a-Sc₀.₆Al₀.₄O₀.₉₁N₀.₃₉/4H-SiC stack | ML-r2SCAN with hybrid band edges (remark: a learned potential made the glass; this method failed a lab check) | electron barrier 0.48 eV
F-43m HoNiSb(110) on P-3m1 MgAl2C2(0001) | ML-r2SCAN+rVV10 with HSE06 band edges (remark: 4f levels left out) | valence offset (film less substrate) 0.76 eV
cubic Co₂MnSi(111) deposited on silica(101) (P4₁2₁2) | ML-r2SCAN+rVV10 (remark: this method failed a lab check) | work of separation 2.60 J/m²
Ba₃GdRhO₆(112̄0) slab (space group R3̄c, rhombohedral) | ML-r2SCAN+rVV10 | ionization energy 2.35 eV